Values estimated by a neural network for known or invented materials (not simulated directly):

| compound | space group | functional | Young modulus [GPa] |
|---|---|---|---|
| Li2 S2 Sr1 | I4_1/amd | ML-r2SCAN | 68 |